A machine-learned model estimated all of the following values to approximate the stated functional; they are not calculations or measurements. Some random noise has been added.

The ML-DFT-r2SCAN segregation energy (minimum dopant energy over interface sites minus its energy within the semiconductor) for the C49-TiSi2 (C49)/SiGe (110) interface with one Cl atom in an interstitial position (remark: an idealized interface) is -2.6 eV.
If ML-r2SCAN+rVV10 is used for Pd (001) deposited over 8.5 N atoms per square nanometre on tugarinovite-structured MoO2 (100) (remark: this method has passed no lab check, and failed one on pairs that react), the resulting work of adhesion (energy per area to part the interface into relaxed surfaces, leaving the impurity where the energy is lower) is about 0.4 J m⁻².
For the energy of segregation (dopant at the optimal interface site minus dopant in the semiconductor) for interstitial Pt at the buried interface of ScPd3-covered Si (111) (remark: an idealized interface), the ML-DFT-r2SCAN value is about -3.0 eV.
If you need the binding energy E_b (positive means attraction) for neutral pair from neutral constituents for the complex formed by rhenium at the tin position and a tin vacancy in cassiterite (stannic oxide), ML-DFT-HSE06 gives 4.00 eV.
Note that the ML-r2SCAN+rVV10 work of separation for TiN (001) on Ru-terminated caesium chloride-structured RuSi (111) with 10.2 atoms/nm² of Cl trapped beneath the film (remark: this method has passed no lab check, and failed one on pairs that react) is 1.72 J m⁻².
The ML-DFT-HSE06 value of the interstitial trapping energy for an extra H atom between lattice sites added to a cluster of four Bi substituted next to a vacancy in Ge (germanium) (remark: all defects neutral) is 0.7 eV.
The table lists the ML-DFT-HSE06 pair binding energy (neutral pair from neutral constituents, isolated defects minus complex) for Sc on Mo's site next to interstitial Mo in 2H-MoS2 (P63/mmc) as about 1.73 eV.
Our ML-r2SCAN+rVV10 estimate of the work of separation after relaxation for the Pd (111)-on-tugarinovite-structured MoO2 (100) interface carrying 0.62 ML of S (remark: this method has passed no lab check, and failed one on pairs that react) is 1.0 J m⁻².
For the complex formed when the Ni_i defect joins a dopant-vacancy complex of composition As3V in diamond cubic silicon, the interstitial binding energy (relative to the existing neutral cluster and a distant neutral interstitial, positive if bound) expected from ML-DFT-HSE06 is about 2.6 eV.
For interstitial S in the interfacial region of MoN (rock salt)/Si (110) (remark: an idealized interface), ML-DFT-r2SCAN gives the interface segregation energy (lowest-energy interface site minus semiconductor bulk site) as -2.3 eV.
Note that the ML-DFT-HSE06 pairing energy for neutral defects (positive = bound) for the P–Re complex (P_O–Re_Zr) in monoclinic zirconium dioxide is about 1.97 eV.
The relaxed work of separation that ML-r2SCAN+rVV10 assigns to a film of Ag (111) on Mn5Si3-structured Ti5Si3 (10-10) with O at 13.9 atoms per nm² at the interface (remark: this method has passed no lab check, and failed one on pairs that react) is 0.83 J m⁻².
The binding energy (positive if they attract) (between neutral defects) for Cr_Si–Cl_i in diamond cubic Si, according to ML-DFT-HSE06, is about 2.2 eV.
Using ML-DFT-HSE06, we find that the stepwise interstitial binding energy for a cluster of two In substituted next to a vacancy in α-germanium with one Au atom in an interstitial position attached (remark: all defects neutral) is 3.7 eV.
For reference, the ML-DFT-r2SCAN segregation energy (negative when the best interface site is more stable than a site inside the semiconductor) for the Pt_i defect at the interface of Ta2B (relaxed from COD 1511330) on Si (110) (remark: an idealized interface) is -2.1 eV.
